crystal; space group; system; theory; remark; result
RuIr2Te6; C2/m; -; ML-r²SCAN; -; energy of formation -0.3 eV per atom
indium arsenide/AlAsP (68.75% P) heterojunction, (001) orientation, at the in-plane lattice constant of GaAs; -; -; ML-HSE06 + spin-orbit coupling; this method failed a lab check; hole barrier from the first layer into the second 1.1 eV
AlSb glass (atomic ratio Al:Sb = 32:68); -; -; ML-r2SCAN with HSE06's shift; "a learned potential made the glass; this method failed a lab check"; estimated Tauc gap 0.9 eV
largely disordered Be3Ta/a-ZrO2; -; -; ML-r²SCAN; a learned potential made the glass; unrelaxed work of separation 3.8 J/m²
CaGa2Si2O8; P1; -; ML-HSE; -; estimated band gap 5.8 eV
Th4As5S3; P4mm; -; ML-HSE; -; estimated band gap 0.0 eV
largely disordered AlY/a-Al2O3, with 7 O/nm² at the interface; -; -; ML-r²SCAN; a learned potential made the glass; unrelaxed work of separation 2.8 J/m²
AuInSe2; R-3m; pair of Au_In and In_Au antisite defects, charge: 0; ML-r2SCAN+rVV10; -; energy to exchange two nearby atoms 1.9 eV
InGaS2; Pnma; (101) surface plane; ML-r2SCAN+rVV10; -; ionization potential 5.7 eV
crystalline PtTa/a-Al2O3, with 7 O/nm² at the interface; -; -; ML-r²SCAN; a learned potential made the glass; unrelaxed work of separation 2.3 J/m²
SbCr3C4; Pm-3m; -; ML-r²SCAN; -; mean linear thermal expansion at 300 K 9 ppm/K
amorphous Y61Si29Al10 oxide; -; -; ML-r²SCAN; a learned potential made the glass; static dielectric constant 13